# Predictions of a model fitted to DFT (not first-principles results)

Sr7Zr(BO3)6 (R-3) by ML-DFT-r2SCAN → enthalpy of formation -3.11 eV per atom
non-crystalline Ge₀.₃₉As₀.₂₂Se₀.₃₉ by ML-r2SCAN+rVV10 (remark: a learned potential made the glass) → energy of formation -0.06 eV per atom
BaCrO4 (Cmcm), (112) surface, from the bulk band edges by ML-DFT-HSE06 → valence band maximum below the vacuum level 8.26 eV
rhombohedral MnSnSe₃ (#148) by ML-DFT-r2SCAN → G-modulus 19.8 GPa
CsCrP2Se6S (C2), (11-2) surface by ML-r2SCAN+rVV10 → valence band maximum below the vacuum level 5.28 eV
(110)-oriented orthorhombic Mn₃Pt₇Rh₂ surface (#20) by ML-DFT-r2SCAN → γ_surf 2.07 J/m2
VIrSe₄ in bilayer form by ML-r2SCAN+rVV10 (remark: this method failed a lab check) → energy per unit area required to separate the layers 0.375 J/m2
amorphous As15Ge23Si6Te56 by ML-r2SCAN+D3 (remark: a learned potential made the glass) → predicted energy gap excluding band tails 1.01 eV